Machine-learning estimates for known or invented materials:

Be2CoFe(111) slab (P4/mmm) | an ML model of the study of adsorption in HSE06 (starting from r2SCAN's structures) | hydrogen adsorption energy calculated with the HSE06 hybrid functional -0.90 eV
Co2O5Te (C2/c) | ML-HSE06 | predicted energy gap 2.75 eV
VIr/Si (110) stack | ML-r2SCAN with HSE06 band edges (remark: this method failed a lab check) | n-type barrier height 0.61 eV
amorphous In60Si26Zr14 oxide | ML-r2SCAN (remark: a learned potential made the glass) | total dielectric constant (electronic + ionic) 13.5
AlLaO3 (R-3c), Mg at the Al position (MgAl) | ML-HSE06 (remark: further charges may be stable) | (+/0) level relative to the valence band maximum 0.18 eV
Pd3Pb on Si(001), with segregated Mg | ML-r2SCAN with HSE06 band edges (remark: this method failed a lab check) | n-type barrier height 0.57 eV
Mo5Ni5Fe2 (C2/m) | ML-r2SCAN | plasma frequency ω_p 2.81 eV
W2Si3As3S4 (P-3) | ML-r2SCAN | formation energy -0.52 eV/atom
Bi4UTa10TcO36 (P-1) | ML-r2SCAN | modulus of elasticity in shear 75 GPa
CuP10 (P-1), C at the P position (CP), in the growth limit that most favours this defect | ML-r2SCAN+rVV10 with HSE06 band edges (remark: further charges may be stable) | E_form (E_F at midgap) 1.86 eV
TiMg5 (Pmma), Mg vacancy migration, path: the easiest | ML-r2SCAN on a learned potential's paths | diffusion energy barrier 0.34 eV
amorphous B46Si41Li13 oxide | ML-r2SCAN+rVV10 (remark: a learned potential made the glass) | mass density 2.08 g/cm^3
P6_3/mmc Zr (0001) deposited on I-42d AgGaTe2 (110) | ML-r2SCAN+rVV10 with HSE06 band edges (remark: this method failed a lab check) | n-type barrier height 0.20 eV
NiMoP2 (P6_3/mmc), Ni/Mo site exchange, charge: 0 | ML-r2SCAN | site-exchange energy for two neighboring atoms 3.60 eV
Fe2La5B6Se4N9 (Cm) | ML-r2SCAN | predicted energy gap 0.40 eV
W4Ta5B2 (Cmmm) | ML-r2SCAN | formation energy -0.33 eV/atom